Surrogate-model predictions

ML-HSE06 gives the Na_Hf-Se_O pair in HfZrO4 (space group Pc) (an ordered alloy) (remark: shallow levels aren't counted) a ε(+3/+1) referenced to the valence band edge of 1.41 eV. estimated HSE06 predicts that the nearest-neighbour configuration of Y substituting for Ga and one Li atom in place of a host Ga atom in wurtzite GaN (space group P63mc) (remark: shallow levels aren't counted) has a ε(0/-1) − E_V of 0.7 eV. ML-HSE06 gives interstitial H and Ti substituting for Ga on neighbouring sites in β-Ga2O3 (space group C2/m) (remark: shallow levels aren't counted) a transition level above valence band (+2/+1) of 3.12 eV. surrogate HSE06 gives I in place of one Si atom next to a C vacancy in 4H-SiC a binding energy (attraction positive) for I_Si(-1) + v_C(-1) → I_Si–v_C(-2) of 4.09 eV. surrogate r2SCAN gives Te in interstitial configuration, q = +6 in SnO (space group P4/nmm) (tetragonal) a long-range migration barrier of 1.89 eV. estimated HSE06 gives Ga at a Cd site next to Mo at a Cd site in cubic CdTe a binding energy (positive if they attract) (Ga_Cd(+1) + Mo_Cd(+1) → Ga_Cd–Mo_Cd(+2)) of -0.19 eV. ML-HSE06 predicts that a single Cu interstitial adjacent to the As_Hf substitutional defect in HfO2 (space group Pca21) (remark: shallow levels aren't counted) has a (-2/-4) level measured from the valence band maximum of 5.37 eV. surrogate HSE06 predicts that a nearest-neighbor pair of Ti in place of one In atom and an Al_In substitution in zinc-blende InP has a pair binding energy (Al_In(0) + Ti_In(+1) → Al_In–Ti_In(+1)) of -0.05 eV.